Please note that all values here are machine-learned estimates of the indicated method's results, not actual calculations or measurements. Some random noise has been added.

For an overlayer of Cu(001) on TiC(110) (rock salt structure) with 5.0 atoms/nm² of Si at the buried interface (remark: not checked against measurements), the work of separation at the ML-r2SCAN level of theory is 2.5 J/m².
Here the interface segregation energy (referenced to the dopant inside the semiconductor, negative if the best interface site attracts it) for substitutional Sn on the Ge site in the interfacial region of HfSn/Ge(001) (remark: an idealized interface) is given by ML-r2SCAN as 0.1 eV.
Checked the ML-HSE06 binding energy (energy released when two neutral defects form a neutral pair) for a single Fe interstitial next to the Bi_Ge substitutional defect in SiGe and got 0.39 eV.
The ML-r2SCAN+rVV10 number for the work of separation (relaxed, with the impurity staying on whichever surface gives the lower energy) of the interface between Ta(110) and HfO2(001) (tetragonal zirconia structure) containing an amount of C equivalent to 0.40 ML (remark: this method failed a lab check: a work of adhesion's change between two substrates) is 2.0 J/m2.
The relaxed work of separation obtained with ML-r2SCAN+rVV10 for an overlayer of Pd(001) on Si3N4(0001) (β-silicon nitride structure) with 1.3e15 H atoms per square centimetre at the buried interface (remark: this method failed its lab check) is 1.71 J/m2.
The ML-HSE06 interstitial-to-cluster binding energy for an interstitial Fe atom attached to a vacancy decorated with four N on adjacent substitutional sites in Si (Fd-3m) (remark: all defects neutral) is about 0.63 eV.
The short answer is that the ML-HSE06 neutral complex binding energy for an interstitial H atom paired with Ca on the Mo sublattice at nearest-neighbour distance in bulk 2H-MoS2 is about 1.6 eV.
The pair binding strength (energy by which the neutral pair lies below its separate neutral constituents) for Ge containing an extra S atom between lattice sites and the C_i defect as nearest neighbours, according to ML-HSE06, is 0.8 eV.
We consider the Bi_Ge substitutional defect at an interface site in the MoSi2/Ge(111) stack (remark: an idealized interface), for which the ML-r2SCAN bulk-to-interface transfer energy (dopant energy at the best interface site minus that in the semiconductor) is about -1.4 eV.
This section concerns a complex of the B-on-Si substitution and interstitial Cr at nearest-neighbour separation in SiGe, ordered as zinc blende (the real alloy is random), whose defect binding energy (pair and separate parts all uncharged, positive means bound) in ML-HSE06 is 1.8 eV.
Within the ML-HSE06 approximation, the binding energy (neutral pair relative to its separate neutral parts, positive if bound) for the nearest-neighbour configuration of an extra Pd atom between lattice sites and substitutional Ge on the Si site in 3C-SiC takes the value about 0.54 eV.
With ML-HSE06, the binding energy for a vacancy on the Ge sublattice immediately neighbouring a single Ta atom replacing Ge in SiGe (F-43m) (remark: all defects neutral) is about 2.5 eV.
For the neutral-pair binding energy for a single N atom replacing O in the first coordination shell of an extra Cr atom between lattice sites in bixbyite Sc2O3, the ML-HSE06 value is 3.71 eV.
Question: For SiGe, ordered as zinc blende (the real alloy is random) with substitutional Hf on the Ge site sitting right next to O on the Si sublattice (remark: all defects neutral), what is the defect-pair binding energy in ML-HSE06? Answer: 3.2 eV.
As for YF3(001) (β-YF3 structure) coated with Sn(100), with an amount of N equivalent to 0.75 ML at the boundary (remark: this method failed a lab check: a work of adhesion's change between two substrates), the relaxed interfacial work of separation with ML-r2SCAN+rVV10 comes out at 0.3 J/m².
When a vacancy whose nearest neighbours include one Si in Ge with the Na interstitial attached is treated with ML-HSE06, the trapping energy (energy released when the neutral cluster binds one more neutral interstitial) is about 1.6 eV.
